Task: estimate the ML-HSE06+SOC result for In0.4375Ga0.5625As0.375Sb0.625/In0.0625Ga0.9375As0.125Sb0.875, strained to InAs (110) (remark: this method failed a lab check).
Answer: valence band offset ΔEv (positive if lower in In0.0625Ga0.9375As0.125Sb0.875) -0.1 eV

Q: What does ML-r2SCAN+rVV10 give for Ta(110) on BaF2(111) (fluorite structure) (remark: this method failed a lab check)?
A: The interfacial work of separation is 0.7 J/m2.

Q: What does ML-r2SCAN+rVV10 with HSE06 band edges give for molybdenum diselenide (0001) covered by lead selenide (100)?
A: The valence band offset ΔEv (positive if lower in MoSe2) is 0.7 eV.

Q: What does ML-r2SCAN+rVV10 give for the trinickel phosphide (110)/bismuth oxytelluride (101) interface (remark: this method failed a lab check)?
A: The interfacial work of separation is 1.1 J/m2.